At the ML-r²SCAN level, intermetallic SrZnCu₃Ni in P6/mmm shows a r.m.s. Fermi speed of 5.9 ×10⁵ m/s. According to ML-r²SCAN, intermetallic Fe₁₂Pt₆W in Cmmm has a r.m.s. Fermi speed of 3.4 ×10⁵ m/s.